Estimates, from a fitted model

ML-estimated fundamental gap of Cs3As2Cl9 at 300 K: 2.67 eV
For comparison, GdVGe2 has an ML-estimated shear modulus μ of 57 GPa.
The room-temperature ML-estimated bulk modulus in PdB6 is 172 GPa.
Actually the ML-estimated volume per atom of CF2KO3Y is 13.48 Å³.